Task: estimate the ML-DFT-r2SCAN result for amorphous P2O5-doped Al2O3 (14 mol% P2O5) (remark: a learned potential made the glass).
Answer: static dielectric constant 7.44

Q: What does ML-r²SCAN+rVV10 give for double-layer SnSe2Cl2 (remark: this method failed a lab check)?
A: The work of separation is 0.219 J/m².

Task: estimate the ML-r²SCAN+rVV10 result for a-Ge52Te37As11 (remark: a learned potential made the glass).
Answer: formation energy 0.10 eV/atom

Task: estimate the ML-r²SCAN+rVV10 with HSE06 band edges result for a hexagonal AgAlO2 (11-20)/tetragonal SrO2 (001) heterostructure.
Answer: valence offset (film less substrate) 0.52 eV

Task: estimate the ML-DFT-HSE06 result for a Cl_S center in MoSeS (P-6m2) (remark: further charges may be stable).
Answer: transition level above valence band (+1/0) 0.82 eV

Q: What does ML-r²SCAN+rVV10 give for CsYS2 (P63/mmc)?
A: The electron effective mass is 0.52 m_e.

Q: What does ML-DFT-r2SCAN give for NdCo4Ge3S4 (P2/c)?
A: The formation energy is -0.61 eV/atom.

Q: What does ML-DFT-r2SCAN give for the (001) facet of InV3O8 (P21/m)?
A: The ionization potential is 6.22 eV.

Task: estimate the ML-DFT-HSE06 result for the (001) facet of KMo(PO4)2 (C2/m) (from the bulk band edges).
Answer: ionization potential 5.40 eV

Q: What does ML-DFT-r2SCAN give for ScGa5(GdO3)6 (P-3)?
A: The bulk modulus is 182 GPa.

Task: estimate the ML-DFT-HSE06 result for Rb2Sr5MgCdBi2P4 (P-4m2).
Answer: predicted band gap 0.00 eV

Q: What does ML-r²SCAN+rVV10 give for a Pb (001) coating on MgF2 (110) (remark: this method failed a lab check)?
A: The work of separation is 0.33 J/m².

Q: What does ML-DFT-r2SCAN give for the (100) surface of BeRuNOF5 (P-1) (from the bulk band edges)?
A: The ionization potential is 8.11 eV.

Q: What does ML-DFT-r2SCAN give for LiBa2AcF8 (P-3m1)?
A: The electron effective mass is 0.60 m_e.

Q: What does ML-DFT-r2SCAN give for GaN (0001) with a RuO2 overlayer?
A: The interface energy is -1.27 J/m².

Task: estimate the ML-DFT-r2SCAN result for amorphous SiO2/HfO2 with a mixed-oxide dipole layer (75% Mg, 25% Yb) (remark: a learned potential made the glass; this method failed a lab check; the HfO2 is largely crystalline).
Answer: threshold shift -0.333 V

Task: estimate the ML-DFT-r2SCAN result for Hf2Ti4Ga3C3 (C2/c).
Answer: formation energy -0.87 eV/atom

Q: What does ML-r²SCANh give for LiErMo2O8 (I-4)?
A: The static dielectric constant is 13.5.

Q: What does ML-r²SCAN with HSE06 band edges give for O vacancy in Nb9VO25 (P42/n) (in the growth that favours it most) (remark: further charges may be stable)?
A: The formation energy with Fermi level in mid gap is -1.34 eV.

Q: What does ML-DFT-r2SCAN give for Lu6V2Re2Ni3F18 (Amm2)?
A: The formation energy is -3.08 eV/atom.

Q: What does an ML model of the study of a defect (r²SCAN, against HSE06's band edges) give for a Ge_Sn center in ordered CdSn0.5Si0.5P2 (I-4) (remark: further charges may be stable)?
A: The defect's formation energy in mid-gap, under the growth that favours it is 0.06 eV.

Q: What does ML-r²SCAN+rVV10 give for F-43m GaAs(110) on P4/mmm PdHg(110) (remark: this method failed a lab check)?
A: The work of separation is 1.20 J/m².

Task: estimate the ML-r²SCAN with hybrid band edges result for the amorphous SnxHf1−xO2 (x = 0.6)/GaN heterojunction (remark: a learned potential made the glass; this method failed a lab check).
Answer: electron barrier -0.27 eV

Task: estimate the ML-DFT-r2SCAN result for Ru3Rh4 (Pmmm).
Answer: bulk modulus 311 GPa